Estimates from a network trained on simulations for real and hypothetical materials (not first-principles results):

Crystal & Space group & Functional & VBM depth below vacuum [eV] \\
\hline
monoclinic TlZnLa5O10 (11-1) & P21/c & ML-r2SCAN & 5.2 \\